Estimated by a model fitted to DFT

Q: What does ML-estimated HSE06 give for a hydrogen atom at an interstitial site beside an iron atom at an interstitial site in 4H-SiC?
A: The binding energy of the +2 complex is 0.02 eV.

Q: What does ML-estimated HSE06 give for Re on Mo's site next to interstitial F in molybdenite (MoS2) (P63/mmc)?
A: The binding energy evaluated at the valence band's top is 0.35 eV.

Q: What does surrogate HSE06 give for the nearest-neighbour pair of Hf substituting for Ge and interstitial Fe in quartz-type GeO2?
A: The energy gain upon Hf_Ge(0) + Fe_i(+2) → Hf_Ge–Fe_i(+2) is 0.34 eV.

Q: What does ML-HSE06 give for Sn interstitial in charge state +4 in LaAlO3 (rhombohedral)?
A: The migration barrier is 2.02 eV.